Estimated by a model fitted to DFT

With surrogate r²SCAN+rVV10, we obtain for NaAlF<sub>4</sub>(010) grown on K<sub>3</sub>OI(100) a work of separation of 0.7 J/m².

With surrogate r²SCAN+rVV10, we obtain for YSe(100) grown on Ni<sub>3</sub>P(110) a work of separation of 2.07 J/m².

Calculations on P-3m1 BaMg2Bi2(0001) on F-43m InP(111)A with surrogate r²SCAN+rVV10 yield a work of separation of 1.02 J/m².

With surrogate r²SCAN+rVV10, we obtain for Ni<sub>3</sub>P(100) grown on TiPtGe(110) (remark: this method failed a lab check: work of separation) a work of separation of 3.4 J/m².

With surrogate r²SCAN+rVV10, we obtain for a Bi(0001) coating on diamond-structured C(001) (remark: this method failed its lab check) a work of separation of 0.69 J/m².

With surrogate r²SCAN+rVV10, we obtain for Fm-3m PaN(100) on Fm-3m Co2FeAl(100) a work of separation of 4.09 J/m².

With surrogate r²SCAN+rVV10, we obtain for an Au(001) coating on MgB-terminated MgB<sub>2</sub>(10−14) (remark: this method has passed no lab check, and failed one on pairs that react) a work of separation of 2.65 J/m².

Calculations on Sc<sub>2</sub>C(01-11) grown on Ru<sub>2</sub>Si(001) with surrogate r²SCAN+rVV10 yield a work of separation of 3.49 J/m².

With surrogate r²SCAN+rVV10, we obtain for YSe(100) grown on V<sub>3</sub>B<sub>2</sub>(100) a work of separation of 2.44 J/m².

With surrogate r²SCAN+rVV10, we obtain for tetragonal MoO<sub>2</sub>(100) grown on Si<sub>2</sub>N<sub>2</sub>O(100) (remark: this method failed a lab check: work of separation) a work of separation of 3.59 J/m².

With surrogate r²SCAN+rVV10, we obtain for NiSb<sub>2</sub>(010) grown on CuGaS<sub>2</sub>(101) (remark: this method failed a lab check: work of separation) a work of separation of 0.73 J/m².

Calculations on Ba<sub>3</sub>P<sub>4</sub>(010) grown on cubic ZrO<sub>2</sub>(111) with surrogate r²SCAN+rVV10 yield a work of separation of 0.73 J/m².

With surrogate r²SCAN+rVV10, we obtain for P-3m1 ThCu2P2(0001) on Cmc21 Cs2S3(110) a work of separation of 0.5 J/m².

With surrogate r²SCAN+rVV10, we obtain for Fm-3m LiCl(100) on Pm-3m BaZrO3(110) a work of separation of 0.95 J/m².

With surrogate r²SCAN+rVV10, we obtain for SrSn(111) grown on RuAl(100) a work of separation of 3.19 J/m².

With surrogate r²SCAN+rVV10, we obtain for Co<sub>2</sub>FeSi(110) grown on CaS(100) (remark: this method failed a lab check: work of separation) a work of separation of 1.05 J/m².

Calculations on InI(010) grown on Rb<sub>2</sub>PtC<sub>2</sub>(10-10) with surrogate r²SCAN+rVV10 yield a work of separation of 0.4 J/m².

With surrogate r²SCAN+rVV10, we obtain for LaBi(100) grown on Mg<sub>2</sub>Sn(110) (remark: this method failed a lab check: work of separation) a work of separation of 1.1 J/m².

Calculations on P4/nmm BaHI(001) on P3121 BiPO4(10-10) with surrogate r²SCAN+rVV10 yield a work of separation of 0.29 J/m².

With surrogate r²SCAN+rVV10, we obtain for WC(11-20) grown on K<sub>2</sub>SO<sub>4</sub>(001) (remark: this method failed a lab check: work of separation) a work of separation of 0.57 J/m².

With surrogate r²SCAN+rVV10, we obtain for Nb<sub>2</sub>O<sub>5</sub>(100) grown on WS<sub>2</sub>(0001) a work of separation of 0.38 J/m².

Calculations on Ta(110) grown on AlInP<sub>2</sub>(100) [zincblende (110)] with surrogate r²SCAN+rVV10 (remark: this method failed a lab check: work of separation) yield a work of separation of 2.8 J/m².

Calculations on TaNi<sub>2</sub>(110) grown on YbHg(111) with surrogate r²SCAN+rVV10 yield a work of separation of 2.63 J/m².

With surrogate r²SCAN+rVV10, we obtain for I4/mmm Hf3Te2(001) on Fm-3m NiO(100) (remark: this method failed a lab check: work of separation) a work of separation of 0.69 J/m².